Surrogate-model predictions

ML-estimated r2SCAN+rVV10 predicts that a trigonal TiTe₂ (0001)/rhombohedral PdCoO₂ (011̄2) stack has a work of separation W_sep of 0.58 J m-2. ML-estimated r2SCAN+rVV10 predicts that a film of Sr (111) on ZrO₂ (001) (baddeleyite structure) (remark: this method failed a lab check: a work of adhesion's change between two substrates) has a work of separation W_sep of 1.41 J m-2. ML-estimated r2SCAN+rVV10 predicts that a cubic Ta (100)/cubic SmRh (100) stack has a work of separation W_sep of 4.87 J m-2. ML-estimated r2SCAN+rVV10 predicts that a W (110) (Im3̄m)/cubic LaBi (100) stack has a work of separation W_sep of 2.23 J m-2. ML-estimated r2SCAN+rVV10 predicts that a tetragonal InBi (001)/tetragonal NbPd₃ (001) stack has a work of separation W_sep of 2.27 J m-2. ML-estimated r2SCAN+rVV10 predicts that P2/c LuTaO4(010) on Fd-3m Si(100) has a work of separation W_sep of 0.89 J m-2. ML-estimated r2SCAN+rVV10 predicts that Fm-3m PtIn2(110) on Pm-3m KMgH3(110) (remark: this method failed a lab check: work of separation) has a work of separation W_sep of 0.99 J m-2. ML-estimated r2SCAN+rVV10 gives a tetragonal Co₂B (101)/tetragonal InBi (001) stack a work of separation W_sep of 1.9 J m-2. ML-estimated r2SCAN+rVV10 gives a cubic SnTe (111)/rhombohedral YOF (0001) stack a work of separation W_sep of 0.21 J m-2. ML-estimated r2SCAN+rVV10 gives a cubic NiAl (110)/monoclinic Li₃TaO₄ (001) stack (remark: this method failed a lab check: work of separation) a work of separation W_sep of 1.03 J m-2. ML-estimated r2SCAN+rVV10 predicts that a hexagonal Cd (101̄1)/cubic Co₂MnSi (110) stack has a work of separation W_sep of 2.23 J m-2. ML-estimated r2SCAN+rVV10 predicts that a hexagonal La (0001)/cubic LuMg (100) stack has a work of separation W_sep of 2.09 J m-2. ML-estimated r2SCAN+rVV10 predicts that Fm-3m Ca(100) on F-43m TiPtGe(100) (remark: this method failed a lab check: work of separation) has a work of separation W_sep of 2.24 J m-2. ML-estimated r2SCAN+rVV10 gives a cubic HoHg (110)/cubic Na (111) stack a work of separation W_sep of 0.94 J m-2. ML-estimated r2SCAN+rVV10 predicts that a cubic NbN (100)/hexagonal Hf (101̄1) stack has a work of separation W_sep of 3.86 J m-2. ML-estimated r2SCAN+rVV10 gives a cubic Sr₃SnO (110)/orthorhombic BaI₂ (101) stack (remark: this method failed a lab check: work of separation) a work of separation W_sep of 0.71 J m-2. ML-estimated r2SCAN+rVV10 predicts that P63/mmc CuS(0001) on Fm-3m CdF2(111) (remark: this method failed a lab check: work of separation) has a work of separation W_sep of 0.78 J m-2. ML-estimated r2SCAN+rVV10 gives a hexagonal WN (101̄0)/orthorhombic FeAl₃Si₂ (001) stack a work of separation W_sep of 2 J m-2. ML-estimated r2SCAN+rVV10 gives a monoclinic AlNbO₄ (201̄)/orthorhombic YCuS₂ (101) stack a work of separation W_sep of 0.75 J m-2. ML-estimated r2SCAN+rVV10 gives a cubic K₂SiF₆ (111)/cubic InSb (111)A stack a work of separation W_sep of 0.23 J m-2. ML-estimated r2SCAN+rVV10 gives a hexagonal Mg (101̄0)/orthorhombic Cu₂CdSiSe₄ (010) stack (remark: this method failed a lab check: work of separation) a work of separation W_sep of 0.68 J m-2. ML-estimated r2SCAN+rVV10 predicts that a cubic YH₂ (110)/orthorhombic CaAg (010) stack has a work of separation W_sep of 1.47 J m-2. ML-estimated r2SCAN+rVV10 predicts that a cubic Li₂Se (110)/rhombohedral Ba₂BiSbO₆ (112̄0) stack has a work of separation W_sep of 0.82 J m-2. ML-estimated r2SCAN+rVV10 gives a cubic SrHg (110)/cubic Pd (110) stack a work of separation W_sep of 3.27 J m-2. ML-estimated r2SCAN+rVV10 predicts that a hexagonal BN (0001)/cubic BaS (100) stack has a work of separation W_sep of 0.37 J m-2. ML-estimated r2SCAN+rVV10 predicts that P63/mmc Sm(0001) on R-3m Pt2Te3(0001) has a work of separation W_sep of 1.96 J m-2. ML-estimated r2SCAN+rVV10 gives Fm-3m ThN(100) on C2/m Lu2Si2O7(110) (remark: this method failed a lab check: work of separation) a work of separation W_sep of 1.28 J m-2. ML-estimated r2SCAN+rVV10 gives a cubic ErAs (100)/cubic NbFeSb (110) stack (remark: this method failed a lab check: work of separation) a work of separation W_sep of 1.81 J m-2. ML-estimated r2SCAN+rVV10 predicts that a tetragonal TiGa₃ (001)/trigonal Er₂O₂Se (011̄1) stack (remark: this method failed a lab check: work of separation) has a work of separation W_sep of 1.33 J m-2. ML-estimated r2SCAN+rVV10 predicts that a tetragonal Sn (110)/cubic Ag (110) stack has a work of separation W_sep of 1.86 J m-2. ML-estimated r2SCAN+rVV10 predicts that a tetragonal Ta₂Se (001)/tetragonal Ag₂BaGeS₄ (001) stack (remark: this method failed a lab check: work of separation) has a work of separation W_sep of 0.41 J m-2. ML-estimated r2SCAN+rVV10 gives a film of Au (001) on BaSO₄ (100) (baryte type) (remark: this method failed a lab check: a work of adhesion's change between two substrates) a work of separation W_sep of 0.43 J m-2.